Estimated by a model fitted to DFT

m-HfO2, vanadium interstitial defect next to a Li interstitial defect by ML-HSE06 hybrid DFT (remark: shallow levels aren't counted) → (2+/+) defect level above the top of the valence band 3.77 eV